Estimated by a model fitted to DFT

Within ML-HSE06, Si at an Y site next to W on the Y site in cubic Y2O3 [Ia-3] (remark: shallow levels aren't counted) is found to have a ε(0/-1) referenced to the valence band edge of 4.63 eV.

Within ML-estimated r2SCAN, Se substituting P and migrating via a P vacancy in charge state +1 in zinc-blende InP is found to have a migration energy of 2.26 eV.